Machine-learning estimates, not calculations

ML-estimated r2SCAN+rVV10 run on GaAs(100) covered by NiB(010) (remark: this method failed a lab check: work of separation) finished: work of separation = 1.49 J m⁻²
ML-estimated r2SCAN+rVV10 run on MgCu2(100) covered by RuAl(100) finished: work of separation = 4.02 J m⁻²
ML-estimated r2SCAN+rVV10 run on Fm-3m Cu(100) on Pca21 CoAsS(010) (remark: this method failed a lab check: work of separation) finished: work of separation = 1.9 J m⁻²
ML-estimated r2SCAN+rVV10 run on NbAs(001) covered by Mo5Si3(100) finished: work of separation = 4.85 J m⁻²
ML-estimated r2SCAN+rVV10 run on UO3(100) covered by Cu2ZnSnSe4(001) finished: work of separation = 0.8 J m⁻²
ML-estimated r2SCAN+rVV10 run on Pnma Sr3SiO(010) on P4/mbm RbAlF4(001) finished: work of separation = 0.63 J m⁻²
ML-estimated r2SCAN+rVV10 run on AgScO2(01-12) covered by tetragonal PbTiO3(100) finished: work of separation = 1.39 J m⁻²
ML-estimated r2SCAN+rVV10 run on Os(0001) in contact with YOF(0001) (rhombohedral oxyfluoride type) (remark: this method failed a lab check: a work of adhesion's change between two substrates) finished: work of separation = 0.65 J m⁻²
ML-estimated r2SCAN+rVV10 run on Ta(110) in contact with SiO2(111) (α-cristobalite structure) (remark: this method failed a lab check: a work of adhesion's change between two substrates) finished: work of separation = 1.41 J m⁻²
ML-estimated r2SCAN+rVV10 run on I-43d Y2C3(100) on Cmcm ZrSi2(010) finished: work of separation = 2.64 J m⁻²
ML-estimated r2SCAN+rVV10 run on Ta(110) in contact with BN(110) (zinc blende structure) (remark: this method failed its lab check) finished: work of separation = 3 J m⁻²
ML-estimated r2SCAN+rVV10 run on Ni2Ge(100) covered by ZrGe(001) finished: work of separation = 3.1 J m⁻²
ML-estimated r2SCAN+rVV10 run on LuIr2(110) covered by Bi2Ru2O7(110) finished: work of separation = 3.51 J m⁻²
ML-estimated r2SCAN+rVV10 run on Ti5Si4(001) covered by TaGe2(10-10) finished: work of separation = 3.48 J m⁻²
ML-estimated r2SCAN+rVV10 run on P2/c ScTaO4(010) on P42/mnm MgTa2O6(101) finished: work of separation = 1.35 J m⁻²
ML-estimated r2SCAN+rVV10 run on Ba3In2O6(001) covered by 4H SiC(10-10) finished: work of separation = 1.46 J m⁻²